Surrogate-model predictions

Compound; Method; Remark; Result
MgB2(10-11)/Nb3Sn(110); estimated r2SCAN+rVV10; -; interface separation energy 4 J/m2
TaB(111)/MgB2(10-11); estimated r2SCAN+rVV10; -; interface separation energy 4 J/m2
Ac(110)/Al(100); estimated r2SCAN+rVV10; -; interface separation energy 1.7 J/m2
CoAl(110)/B-terminated AlB2(0001); estimated r2SCAN+rVV10; this method has passed no lab check, and failed one on pairs that react; work of interfacial separation per unit area 3.5 J/m2